Machine-learning estimates, not calculations

- beta-Ga2O3 (C2/m), single Ag atom replacing Ga paired with Ba at a site normally held by Ga at nearest-neighbour distance: surrogate HSE06 (remark: shallow levels aren't counted) +1/0 thermodynamic level (from VBM) 1.12 eV
- MgO (Fm-3m), As on O's site next to Be on Mg's site: ML-estimated HSE06 (remark: shallow levels aren't counted) thermodynamic charge transition level (+1/0) from the valence band 2.43 eV
- Si-I, Si at an interstitial site and an extra Na atom between lattice sites on neighbouring sites: surrogate HSE06 (remark: shallow levels aren't counted) transition level above valence band (0/-1) 0.93 eV
- β-Si3N4, Hf occupying one Si site paired with a vacancy on the Si sublattice at nearest-neighbour distance: estimated HSE06 (remark: shallow levels aren't counted) +1/0 ionization level above the VBM 0.12 eV
- wurtzite GaN (P63mc), complex of Ca on the Ga site and interstitial Mn: surrogate HSE06 (remark: shallow levels aren't counted) 0/-1 thermodynamic level (from VBM) 2.86 eV
- α-Al2O3, nearest-neighbor pair of an Al vacancy and Li substituting for Al: surrogate HSE06 (remark: shallow levels aren't counted) thermodynamic +2/+1 level above the valence band 0.47 eV
- HfO2 (Pca21), Nb_Hf-Sn_Hf complex: surrogate HSE06 (remark: shallow levels aren't counted) 0/-1 thermodynamic level (from VBM) 4.54 eV
- fluorite CeO2, I on the O sublattice adjacent to the Li_Ce substitutional defect: ML-estimated HSE06 (remark: shallow levels aren't counted) E(+6/+4) − E_VBM 0.38 eV
- bixbyite In2O3, 1NN complex of Be occupying one In site with Al substituting for In: ML-estimated HSE06 (remark: shallow levels aren't counted) thermodynamic +1/0 level above the valence band 0.99 eV
- rhombohedral LaAlO3, Na on the Al site paired with substitutional W on the La sublattice: ML-predicted HSE06 (remark: shallow levels aren't counted) E(0/-1) − E_VBM 3.42 eV
- wurtzite AlN (P63mc), Sr occupying one Al site and Ga substituting for Al on neighbouring sites: surrogate HSE06 (remark: shallow levels aren't counted) ε(0/-1) − E_V 1.28 eV
- zircon (ZrSiO4), 1NN complex of Be substituting for Zr with one Fe atom in place of a host Zr atom: ML-HSE06 (remark: shallow levels aren't counted) transition level above valence band (+1/0) 0.66 eV
- zinc-blende GaP, complex of lithium substituting for gallium and zinc at a gallium site: surrogate HSE06 (remark: shallow levels aren't counted) transition level above valence band (-1/-2) 0.49 eV
- 3C-SiC (F-43m), first-neighbour pair formed by the Cr_i defect and one Ni atom in an interstitial position: ML-predicted HSE06 (remark: shallow levels aren't counted) position of the +1/0 level above the VBM 2.02 eV
- wurtzite ZnO, Ge_Zn-S_O complex: surrogate HSE06 (remark: shallow levels aren't counted) position of the +2/+1 level above the VBM 2.24 eV
- hexagonal BN, first-neighbour pair formed by O at a site normally held by N and one P atom in place of a host B atom: estimated HSE06 (remark: shallow levels aren't counted) location of ε(0/-1) above the valence band edge 3.62 eV